# Output of a DFT surrogate for known or invented materials (not simulated directly)

Task: estimate the ML-r2SCAN+rVV10 with HSE06 band edges result for the cubic Pd3Sn (100)/α-SnWO4 (010) interface (remark: this method failed a lab check).
Answer: barrier height ΦBp 1.40 eV

Q: What does ML-r2SCAN+rVV10 with HSE06 band edges give for the cubic LaPt2 (110)/rhombohedral Ga2O3 (10-11) interface (remark: this method failed a lab check)?
A: The barrier height ΦBp is 4.07 eV.

Task: estimate the ML-r2SCAN+rVV10 with HSE06 band edges result for the orthorhombic Ru5Si3 (100)/hexagonal CaAgP (10-10) interface (remark: this method failed a lab check).
Answer: barrier height ΦBp 0.00 eV

Q: What does ML-r2SCAN+rVV10 with HSE06 band edges give for Pm-3m NdHg(111) on P-3m1 SrZn2P2(10-11) (remark: this method failed a lab check; 4f levels left out)?
A: The barrier height ΦBp is 0.96 eV.

Task: estimate the ML-r2SCAN+rVV10 with HSE06 band edges result for the cubic CoSi2 (111)/tetragonal AgLaOS (001) interface (remark: this method failed a lab check).
Answer: barrier height ΦBp 0.48 eV

Task: estimate the ML-r2SCAN+rVV10 with HSE06 band edges result for the rhombohedral Bi (01-15)/tetragonal Sr3Ti2O7 (001) interface (remark: this method failed a lab check).
Answer: barrier height ΦBp 1.74 eV

Q: What does ML-r2SCAN+rVV10 with HSE06 band edges give for the tetragonal TiH2 (101)/tetragonal RuIn3 (100) interface (remark: this method failed a lab check)?
A: The barrier height ΦBp is 0.36 eV.

Q: What does ML-r2SCAN+rVV10 with HSE06 band edges give for the hexagonal Hf (10-10)/tetragonal BaHI (001) interface (remark: this method failed a lab check)?
A: The barrier height ΦBp is 2.79 eV.

Task: estimate the ML-r2SCAN+rVV10 with HSE06 band edges result for the cubic Pd3Sn (110)/rock-salt KF (100) interface (remark: this method failed a lab check).
Answer: barrier height ΦBp 5.36 eV

Q: What does ML-r2SCAN+rVV10 with HSE06 band edges give for the monoclinic Sr2Ru3O10 (100)/cubic Li3Sb (111) interface (remark: this method failed a lab check)?
A: The barrier height ΦBp is -0.15 eV.

Task: estimate the ML-r2SCAN+rVV10 with HSE06 band edges result for the α-MoB (001)/tetragonal Zn3P2 (001) interface (remark: this method failed a lab check).
Answer: barrier height ΦBp 0.37 eV

Q: What does ML-r2SCAN+rVV10 with HSE06 band edges give for the δ-Ni2Si (101)/trigonal ZrSe2 (0001) interface (remark: this method failed a lab check)?
A: The barrier height ΦBp is 0.68 eV.